## amorphous As16Ge11Se73
ML-r2SCAN+rVV10 results
remark: a learned potential made the glass
density ρ: 4.25 g/cm^3

## Co78Ta13Si9 glass
ML-DFT-r2SCAN results
remark: a learned potential made the glass
density ρ: 10.20 g/cm^3

## amorphous Si0.89Sn0.11O2
ML-r2SCAN+rVV10 results
remark: a learned potential made the glass
density ρ: 2.62 g/cm^3

## amorphous S43Ni27Ba23As7
ML-r2SCAN+rVV10 results
remark: a learned potential made the glass
density ρ: 4.79 g/cm^3